Surrogate-model predictions

film of ThRh3(100) [Pm-3m] on Na2HgO2(001) [I4/mmm] | ML-predicted r2SCAN+rVV10 (remark: this method failed a lab check: work of separation) | ideal work of separation 1 J/m2
I4/mmm TiAl3(001) on R-3m NaHF2(01-12) | ML-predicted r2SCAN+rVV10 (remark: this method failed a lab check: work of separation) | ideal work of separation 0.7 J/m2
film of In(001) [I4/mmm] on Ba3P4(110) [Fdd2] | ML-predicted r2SCAN+rVV10 (remark: this method failed a lab check: work of separation) | ideal work of separation 0.8 J/m2
I-42m Cu2ZnGeS4(110) on R3m GeTe(11-20) | ML-predicted r2SCAN+rVV10 | ideal work of separation 0.6 J/m2
Pnma TiSi(001) on P-6m2 MoC(10-11) | ML-predicted r2SCAN+rVV10 | ideal work of separation 3.7 J/m2
film of ScSb(100) [Fm-3m] on Cr3Si(100) [Pm-3n] | ML-predicted r2SCAN+rVV10 | ideal work of separation 2 J/m2
film of NiS(11-20) [R3m] on Sr2Si(100) [Pnma] | ML-predicted r2SCAN+rVV10 (remark: this method failed a lab check: work of separation) | ideal work of separation 2 J/m2
Fm-3m Pt(100) on Fd-3m ZrW2(100) | ML-predicted r2SCAN+rVV10 | ideal work of separation 6.3 J/m2
film of Ta2Ni(101) [I4/mcm] on Hf5Te4(110) [I4/m] | ML-predicted r2SCAN+rVV10 | ideal work of separation 2.3 J/m2
film of Co2MnGe(110) [Fm-3m] on BaSnO3(100) [Pm-3m] | ML-predicted r2SCAN+rVV10 (remark: this method failed a lab check: work of separation) | ideal work of separation 2.2 J/m2
P-31c Ti3O(0001) on P4/mmm CoPt(100) | ML-predicted r2SCAN+rVV10 | ideal work of separation 5.4 J/m2
film of Co2MnSi(110) [Fm-3m] on LaRh2(110) [Fd-3m] | ML-predicted r2SCAN+rVV10 | ideal work of separation 3.5 J/m2
film of MoO3(100) [Pnma] on SrTe(100) [Fm-3m] | ML-predicted r2SCAN+rVV10 | ideal work of separation 0.5 J/m2
W(110)/TiSi2(111) (C54 structure) interface | ML-predicted r2SCAN+rVV10 (remark: this method has passed no lab check, and failed one on pairs that react) | ideal work of separation 4.1 J/m2
Pm-3m PrMg(100) on F-43m YPtSb(110) | ML-predicted r2SCAN+rVV10 (remark: this method failed a lab check: work of separation) | ideal work of separation 2.1 J/m2
film of Zr2Se(100) [Pnnm] on ZrTe(10-10) [P-6m2] | ML-predicted r2SCAN+rVV10 | ideal work of separation 0.9 J/m2
film of Ni3Si(110) [Pm-3m] on Sr2TiO4(110) [I4/mmm] | ML-predicted r2SCAN+rVV10 (remark: this method failed a lab check: work of separation) | ideal work of separation 1.5 J/m2
film of ZnO(11-20) [P63mc] on SiGe(110) [F-43m] | ML-predicted r2SCAN+rVV10 | ideal work of separation 2 J/m2
film of SrSnO3(001) [Pnma] on LaRhO3(001) [Pnma] | ML-predicted r2SCAN+rVV10 | ideal work of separation 3.2 J/m2
film of YGe(111) [Cmcm] on Fe(111) [Im-3m] | ML-predicted r2SCAN+rVV10 | ideal work of separation 2.9 J/m2
film of PdCu3(100) [Pm-3m] on PbBrF(001) [P4/nmm] | ML-predicted r2SCAN+rVV10 (remark: this method failed a lab check: work of separation) | ideal work of separation 0.6 J/m2
Cmc21 BaMgF4(010) on Pnma Sb2Se3(101) | ML-predicted r2SCAN+rVV10 | ideal work of separation 0.2 J/m2
film of MoN(11-20) [P63mc] on BaAg5(0001) [P6/mmm] | ML-predicted r2SCAN+rVV10 | ideal work of separation 2.4 J/m2
film of Ag2F(01-11) [P-3m1] on Be(0001) [P63/mmc] | ML-predicted r2SCAN+rVV10 | ideal work of separation 1.9 J/m2